Estimated by a model fitted to DFT

Within estimated HSE06, the Co-Ni pair (Co_i–Ni_i) in C-type Sc2O3 is found to have an Eb for (Co_i–Ni_i)^4+ from Co_i^2+ + Ni_i^2+ (energy cost of separating the pair) of -0.94 eV.
The Mn-S pair (MnAl–SN) in 2H-AlN was studied in estimated HSE06 (remark: shallow levels aren't counted), where its (2+/1+) charge transition level above the VBM equals 0.62 eV.
C on Al's site next to Cd on Al's site in alpha-Al2O3 in R-3c was studied in estimated HSE06, where its Eb for EF at the CBM (energy cost of separating the pair) equals 1.47 eV.
The Se-Ti pair (SeO–TiZr) in HfZrO4 in Pc (ordered alloy structure) was studied in estimated HSE06 (remark: shallow levels aren't counted), where its (4+/2+) charge transition level above the VBM equals 1.35 eV.
Within ML-estimated HSE06, the Ca-Sc pair (CaGa–ScGa) in hexagonal GaN is found to have an Eb for (Ca_Ga–Sc_Ga)^1+ from Ca_Ga^1+ + Sc_Ga^0 (energy cost of separating the pair) of 0.07 eV.
Within ML-estimated HSE06, the Sc-Si pair (ScHf–SiHf) in monoclinic HfO2 is found to have an Eb for neutral defects (energy cost of separating the pair) of 0.68 eV.
Within ML-predicted HSE06, the Be-Nb pair (BeTi–NbTi) in anatase TiO2 in I41/amd is found to have an Eb for (Be_Ti–Nb_Ti)^1- from Be_Ti^2- + Nb_Ti^1+ (energy cost of separating the pair) of 0.32 eV.
The F-Sr pair (FO–SrMg) in rock-salt MgO was studied in surrogate HSE06 (remark: shallow levels aren't counted), where its (1+/0) charge transition level above the VBM equals 6.28 eV.
Within estimated HSE06, Hf on Be's site next to a vacancy of O in wurtzite BeO in P63mc is found to have an Eb for EF at the VBM (energy cost of separating the pair) of -1.95 eV.
A vacancy of Zn next to interstitial Li in wurtzite ZnO in P63mc was studied in ML-estimated HSE06, where its Eb for EF at the CBM (energy cost of separating the pair) equals 2.51 eV.
Within ML-predicted HSE06, the F-O pair (F_O–O_i) in α-quartz SiO2 (remark: shallow levels aren't counted) is found to have a (0/1-) charge transition level above the VBM of 2.4 eV.
Within estimated HSE06, the Mg-Cl pair (Mg_W–Cl_i) in 2H-WS2 (remark: shallow levels aren't counted) is found to have a (0/1-) charge transition level above the VBM of 0.29 eV.
Within estimated HSE06, the Al-Zr pair (AlSi–ZrSi) in β-Si3N4 is found to have an Eb for (Al_Si–Zr_Si)^3- from Al_Si^1- + Zr_Si^2- (energy cost of separating the pair) of -0.94 eV.
Within ML-estimated HSE06, the F-O pair (FP–OP) in zinc-blende InP (remark: shallow levels aren't counted) is found to have a (3+/2+) charge transition level below the CBM of 0.86 eV.
A defect pair of a B vacancy and B-site Zn in hexagonal BN was studied in estimated HSE06 (remark: shallow levels aren't counted), where its (3-/4-) charge transition level above the VBM equals 5.5 eV.
The Sr-H pair (Sr_Si–H_i) in zircon-type HfSiO4 was studied in estimated HSE06, where its Eb for (Sr_Si–H_i)^1+ from Sr_Si^0 + H_i^1+ (energy cost of separating the pair) equals 1.17 eV.
Within estimated HSE06, the K-vacancy pair (KZr–VO) in monoclinic ZrO2 (remark: shallow levels aren't counted) is found to have a (2+/1+) charge transition level above the VBM of 0.63 eV.
Within ML-predicted r2SCAN, Ni-vacancy-assisted migration of Ni-site Hf in fluorite-type NiSi2 is found to have a migration barrier of 2.96 eV.
Within ML-predicted HSE06, the W-Co pair (W_In–Co_i) in bixbyite In2O3 in Ia-3 (remark: shallow levels aren't counted) is found to have a (3+/2+) charge transition level below the CBM of 0.31 eV.
Within ML-predicted HSE06, the C-vacancy pair (CO–VO) in ceria (CeO2) in Fm-3m is found to have an Eb for neutral defects (energy cost of separating the pair) of 1.74 eV.
The Be-Re pair (BeGa–ReGa) in zinc-blende GaAs was studied in ML-HSE06, where its Eb for (Be_Ga–Re_Ga)^0 from Be_Ga^1- + Re_Ga^1+ (energy cost of separating the pair) equals 0.28 eV.
Fe on La's site next to interstitial K in hexagonal La2O3 in P-3m1 was studied in surrogate HSE06, where its Eb for neutral defects (energy cost of separating the pair) equals 3.02 eV.
Within ML-predicted HSE06, the Ga-vacancy pair (GaW–VW) in 2H-WSe2 in P63/mmc (remark: shallow levels aren't counted) is found to have a (0/1-) charge transition level above the VBM of 0.42 eV.
The Si-Li pair (Si_Ga–Li_i) in zinc-blende GaSb in F-43m was studied in ML-predicted HSE06 (remark: shallow levels aren't counted), where its (2+/0) charge transition level above the VBM equals 0.62 eV.
Within surrogate HSE06, the Al-vacancy pair (AlSi–VGe) in zinc-blende SiGe (ordered alloy structure) (remark: shallow levels aren't counted) is found to have a (1-/2-) charge transition level above the VBM of 0.85 eV.
The S-S pair (SC–SC) in 4H-SiC in P63mc was studied in ML-predicted HSE06 (remark: shallow levels aren't counted), where its (1+/0) charge transition level above the VBM equals 2.82 eV.
The Ca-Sn pair (CaSi–SnSi) in zircon (ZrSiO4) was studied in estimated HSE06 (remark: shallow levels aren't counted), where its (0/2-) charge transition level above the VBM equals 1.91 eV.
Within ML-predicted HSE06, Re on Zn's site next to interstitial F in ZnTe in F-43m (remark: shallow levels aren't counted) is found to have a (0/1-) charge transition level below the CBM of 0.72 eV.
Within surrogate HSE06, the Ga-N pair (Ga_C–N_i) in cubic diamond (C) is found to have an Eb for (Ga_C–N_i)^2- from Ga_C^1- + N_i^1- (energy cost of separating the pair) of -0.57 eV.
Within surrogate HSE06, the Al-Sc pair (AlGe–ScGe) in rutile GeO2 is found to have an Eb for (Al_Ge–Sc_Ge)^2- from Al_Ge^1- + Sc_Ge^1- (energy cost of separating the pair) of -0.41 eV.
Within surrogate HSE06, Si diffusing interstitially in zinc-blende AlAs (2- charge state) is found to have a migration barrier of 1.05 eV.
Within ML-HSE06, S on Ge's site next to Sr on Ge's site in diamond-cubic Ge in Fd-3m (remark: shallow levels aren't counted) is found to have a (1+/0) charge transition level above the VBM of 0.12 eV.